Estimated by a model fitted to DFT

crystal, theory, remark, W_sep [J/m²]
cubic scandium arsenide (100)/cubic Cu3Au (111) junction, ML-r2SCAN+rVV10, -, 1.69
cubic yttrium phosphide (100)/orthorhombic platinum digermanide (110) junction, ML-r2SCAN+rVV10, -, 1.16
Cmc21 K2Se3(110) on R-3m SnSb2Te4(0001), ML-r2SCAN+rVV10, -, 0.24
cubic lithium telluride (111)/hexagonal zinc sulfide (0001)A junction, ML-r2SCAN+rVV10, -, 0.38
cubic LaMg (110)/cubic SrTl (111) junction, ML-r2SCAN+rVV10, -, 1.39
hexagonal AuSn (0001)/trigonal discandium carbide (0001) junction, ML-r2SCAN+rVV10, -, 2.82
Pmmn TaNi3(010) on Fm-3m HoAs(100), ML-r2SCAN+rVV10, -, 2.69
orthorhombic iron diphosphide (010)/orthorhombic BiGaO3 (001) junction, ML-r2SCAN+rVV10, -, 1.48
orthorhombic dinickel silicide (101)/rhombohedral RbTmO2 (10-11) junction, ML-r2SCAN+rVV10, this method failed a lab check: work of separation, 0.72
titanium disilicide (001) [Fddd]/tetragonal zinc germanium arsenide (110) junction, ML-r2SCAN+rVV10, this method failed a lab check: work of separation, 1.51
Fm-3m CrN(100) on P4/nmm ThOTe(001), ML-r2SCAN+rVV10, -, 0.61
trigonal CaMg2Sb2 (0001)/orthorhombic Sr2PdO3 (001) junction, ML-r2SCAN+rVV10, -, 1.22
hexagonal holmium (0001)/hexagonal CoSn (20-21) junction, ML-r2SCAN+rVV10, -, 3.06
Fd-3m YPt2(100) on Fm-3m CaO(100), ML-r2SCAN+rVV10, this method failed a lab check: work of separation, 1.21
palladium (111)/lithium fluoride (110) interface, ML-r2SCAN+rVV10, this method failed a lab check: a work of adhesion's change between two substrates, 0.66
hexagonal neodymium (0001)/cubic rubidium bromide (100) junction, ML-r2SCAN+rVV10, this method failed a lab check: work of separation, 0.28